Q: What does ML-r2SCAN give for tetragonal LaHf₄Pd₁₅ (space group #123)?
A: The R at λ = 450 nm is 60.9 %.

Q: What does ML-r2SCAN give for AgAu4Rh2Al (space group R-3m)?
A: The R at λ = 450 nm is 51.4 %.

Q: What does ML-r2SCAN give for tetragonal AlMgPt₂ (space group #123)?
A: The R at λ = 450 nm is 52.2 %.

Q: What does ML-r2SCAN give for cubic Cu₇Te (space group #225)?
A: The R at λ = 450 nm is 57.5 %.

Q: What does ML-r2SCAN give for tetragonal CuAu₂ (space group #139)?
A: The R at λ = 450 nm is 51.1 %.

Task: estimate the ML-r2SCAN result for Ba3FeGa2 (space group Cmmm).
Answer: R at λ = 450 nm 51.1 %

Q: What does ML-r2SCAN give for tetragonal ZnCo₇ (space group #123)?
A: The R at λ = 450 nm is 58.4 %.

Task: estimate the ML-r2SCAN result for orthorhombic LaAg₂SnP (space group #44).
Answer: R at λ = 450 nm 47.4 %

Task: estimate the ML-r2SCAN result for HfMoB (space group P-6m2).
Answer: R at λ = 450 nm 52.5 %

Q: What does ML-r2SCAN give for Ge5Zn (space group C2/m)?
A: The R at λ = 450 nm is 48.8 %.

Q: What does ML-r2SCAN give for monoclinic V₄Zn₄Fe₅ (space group #12)?
A: The R at λ = 450 nm is 55.9 %.

Q: What does ML-r2SCAN give for orthorhombic CaYCu₂ (space group #38)?
A: The R at λ = 450 nm is 49.3 %.